Compound & Space group & Case & Functional & Remark & Result \\
\hline
F₈Ga₈H₈S₇Se & P-3m1 & - & ML-DFT-HSE06 & - & estimated Eg 3.22 eV \\
cubic GeTe(100)/CuAlTe₂(001) & - & - & ML-r2SCAN+rVV10 & this method failed a lab check & W_sep 0.39 J/m^2 \\
C₂CuO₇Sr₂ & P-42₁m & neutral oxygen vacancy (VO), O-rich & ML-DFT-r2SCAN & - & formation energy E_f 3.48 eV \\
WZr₂ & P6₂22 & neutral tungsten vacancy (VW), W-rich & ML-DFT-r2SCAN & - & formation energy E_f 2.20 eV \\
Cu₂Np₂O₁₆TeW₃ & P-1 & - & ML-r2SCAN+rVV10 & - & effective mass of a hole (m*h) 14.8 mₑ \\
Sr-terminated SrZrO₃(101) covered by Cu(001) & - & - & ML-r2SCAN+rVV10 with HSE06 band edges & - & Schottky barrier Φn 1.77 eV \\
H₄LiP & Cmcm & - & ML-DFT-HSE06 & - & estimated Eg 3.60 eV \\
Cr2Au2Co & P4/mbm & - & ML-DFT-HSE06 & - & estimated Eg 0.00 eV \\
Zn8(NH2)8IF7 & P1 & - & ML-DFT-r2SCAN & - & high-frequency dielectric constant 2.50 \\
P4/nmm LaOF(001) on Fd-3m MgIn2S4(100) & - & - & ML-r2SCAN+rVV10 with HSE06 band edges & - & valence band lineup (film measured from the substrate) -0.73 eV \\
Au₂O₄Zr & C2/c & - & ML-DFT-r2SCAN & - & estimated Eg 0.59 eV \\
Ir & Fm-3m & dilute-limit Cu incorporation & ML-DFT-r2SCAN & - & solution enthalpy referenced to the pure solute element 0.48 eV \\